Approximate values: calculated results with some random noise added.

The 3D migration barrier obtained with approximate HSE06 hybrid DFT for C migration by the interstitial mechanism in In2O3 (Ia-3, bixbyite, charge +4) is 1.66 eV.
If approximate r²SCAN+rVV10 with HSE06 band edges is used for Cu2GeSe3(010) deposited on MoO3(100), the resulting conduction band lineup (Cu2GeSe3 measured from MoO3) is about 0.48 eV.
Within approximate PBE0, the (0/-1) thermodynamic transition level above the valence band edge for a defect pair of a Be dopant on an Al site and a Li dopant on an Al site in wurtzite aluminum nitride (P63mc, No. 186) comes to about 1.28 eV.
In approximate PBE0, the (+2/+1) thermodynamic transition level above the valence band edge associated with a defect pair of a Zn dopant on an Al site and an Al vacancy in alpha-alumina (remark: Zn_Al–v_Al(+2) can rearrange into a lower defect; Zn_Al–v_Al(+1) can rearrange into a lower defect; Zn_Al–v_Al can rearrange into a lower defect) is 0.5 eV.
Question: For the Cr–vacancy pair moving on the Al sublattice in fcc aluminum (remark: The lowest form has the vacancy as far from the guest as the definition allows, so they may repel, and be kept together only by the definition), what is the Ea for diffusion in approximate r2SCAN meta-GGA? Answer: about 2.42 eV.
For reference, the approximate r2SCAN meta-GGA segregation energy relative to bulk silicon for Bi in place of Si at the interface of GaP on Si(001) (1.69×10¹⁴ per cm²) is 0.00 eV.
Approximate HSE06 hybrid DFT binding energy (positive = bound) for neutral defects for a defect pair of an In dopant on a Ga site and an In dopant on a Ga site in monoclinic gallium oxide: 0.20 eV.
Approximate HSE06 hybrid DFT binding energy (positive = bound) for Fermi level at the conduction band minimum for a defect pair of a Hf dopant on a Si site and a Hf dopant on a Si site in beta-silicon nitride (P63/m, No. 176) (remark: some electrons of Hf_Si–Hf_Si(-3) may be the host's own; some electrons of Hf_Si(-2) may be the host's own): about -0.89 eV.
For amorphous Be0.8La0.2O0.67N0.29 on 4H-SiC (remark: a learned potential made the glass), we find the approximate r²SCAN with hybrid band edges valence band lineup (4H-SiC measured from Be0.8La0.2O0.67N0.29) to be 0.78 eV.
Checked the approximate r2SCAN meta-GGA segregation energy relative to bulk germanium for In substituting for Ge or Si at the interface between Si0.5Ge0.5 and the Ge(001) substrate (1.55×10¹⁴ per cm²) (remark: the alloy is an ordered stand-in) and got about 0.00 eV.
Method: approximate r2SCAN meta-GGA; property: minimum segregation energy; structure: Ru in Ta at 700 K; value: about -0.2 eV.
Method: approximate r²SCAN+rVV10 with HSE06 band edges; property: electron Schottky barrier; structure: K2PtCl4(100) with a Sc5Si3(0001) overlayer (remark: this method failed a lab check: a barrier's change between two metals on one substrate); value: about 0.5 eV.
What does approximate r²SCAN+rVV10 with HSE06 band edges give for the conduction band lineup (ZnGeP2 measured from WO3) of I-42d ZnGeP2(100) on P4/nmm WO3(001)? about 1.55 eV.
For the binding energy (positive = bound) for neutral defects of a defect pair of a Cu dopant on a Ga site and a Se dopant on an As site in ZB gallium arsenide, approximate HSE06 hybrid DFT yields 1.85 eV.
The entry for a defect pair of a Zn dopant on an Al site and an Al vacancy in corundum (alumina) (remark: Zn_Al–v_Al(0) can rearrange into a lower defect; Zn_Al–v_Al can rearrange into a lower defect; v_Al can rearrange into a lower defect) records the approximate HSE06 hybrid DFT binding energy (positive = bound) for neutral defects as 0.66 eV.
Within approximate r2SCAN meta-GGA, the (0/-1) thermodynamic transition level above the valence band edge for Ge on Si's site next to Ti on Si's site in beta-Si3N4 (P63/m) comes to about 3.00 eV.
With exchange and correlation described by approximate r2SCAN meta-GGA, the energy of vacancy formation for the Mg–vacancy pair moving on the Al sublattice in fcc aluminum is about 0.5 eV.
